Estimates for ideal, clean interfaces

Q: What does surrogate r²SCAN+rVV10 give for P3221 SiO2(01-11) on R3m GeTe(11-20)?
A: The ideal work of separation (W_sep) is 0.39 J/m².

Q: What does surrogate r²SCAN+rVV10 give for cubic SrTl(100)/orthorhombic strontium hafnate (010) (remark: this method failed a lab check: work of separation)?
A: The ideal work of separation (W_sep) is 1.84 J/m².

Q: What does surrogate r²SCAN+rVV10 give for tetragonal Ga2AsP(100) [zincblende (110)]/titanium dioxide (101) (P4_2/mnm)?
A: The ideal work of separation (W_sep) is 0.58 J/m².

Task: estimate the surrogate r²SCAN+rVV10 result for cubic scandium trialuminide (100)/orthorhombic YGe3(010).
Answer: ideal work of separation (W_sep) 2.95 J/m²